Machine-learning estimates, not calculations

estimated DFT-HSE06 predicts that a pair made of an I dopant on an O site and a vacant O site in polar orthorhombic HfO₂ in Pca2₁ has a binding energy (positive if they attract) (I_O(-1) + v_O(-2) → I_O–v_O(-3)) of 1.23 eV.

ML-DFT-HSE06 predicts that Si on N's site next to interstitial Na in beta-Si3N4 in P63/m has a binding energy (positive if they attract) (between neutral defects) of 3.45 eV.

surrogate DFT-HSE06 gives a pair made of a Ba dopant on a Zr site and an Y dopant on a Zr site in monoclinic ZrO₂ a binding energy (positive if they attract) (Ba_Zr(+1) + Y_Zr(-1) → Ba_Zr–Y_Zr(0)) of 0.44 eV.

ML-estimated DFT-HSE06 predicts that a pair made of a Ni dopant on a Ga site and a Zr dopant on a Ga site in GaN has a binding energy (positive if they attract) (Ni_Ga(0) + Zr_Ga(+1) → Ni_Ga–Zr_Ga(+1)) of 0.04 eV.

ML-estimated DFT-HSE06 predicts that a pair made of a P dopant on a C site and a Sb dopant on a C site in 4H-SiC in P6₃mc has a binding energy (positive if they attract) (P_C(+1) + Sb_C(+1) → P_C–Sb_C(+2)) of -0.57 eV.

ML-estimated DFT-HSE06 gives a pair made of a Ge dopant on an Al site and a Cu interstitial defect in alpha-Al₂O₃ a binding energy (positive if they attract) (Ge_Al(+1) + Cu_i(+2) → Ge_Al–Cu_i(+3)) of -0.88 eV.

ML-DFT-HSE06 predicts that Pd on Si's site next to interstitial F in diamond cubic Si in Fd-3m has a binding energy (positive if they attract) (Pd_Si(0) + F_i(+1) → Pd_Si–F_i(+1)) of 0.81 eV.